crystal & space group & case & theory & remark & result \\
\hline
orthorhombic La3TaO7(100)/D88 Ti5Si3(0001) interface & - & - & ML-r2SCAN+rVV10 & this method failed a lab check & work of separation 2.29 J/m² \\
amorphous tellurium barium titanium oxide (Ba/(Te+Ba+Ti) = 0.3, Ti/(Te+Ba+Ti) = 0.07) & - & - & ML-r2SCAN with HSE06's shift & a learned potential made the glass; this method failed a lab check & predicted Tauc gap 3.78 eV \\
P21/m V2O5(001) on P-6m2 GaSe(0001) & - & - & ML-r2SCAN+rVV10 with HSE06 band edges & - & valence offset (film less substrate) -2.53 eV \\
Ta2V2Si & I4/mmm & - & ML-r2SCAN meta-GGA & - & bulk modulus 200 GPa \\
YGe/3C-SiC(110) Schottky junction & - & - & ML-r2SCAN meta-GGA & - & interface energy 1.96 J/m² \\
Fm-3m CsF(100) on P3121 Te(10-10) & - & - & ML-r2SCAN+rVV10 with HSE06 band edges & - & valence offset (film less substrate) -2.84 eV \\
Al2Ir2FeMnV2 & P-4m2 & - & ML-r2SCAN meta-GGA & - & phonon-limited resistivity at 300 K 34.1 μΩ cm \\
ScSb & P4mm & (111) surface & ML-r2SCAN+rVV10 & - & surface energy 0.78 J/m² \\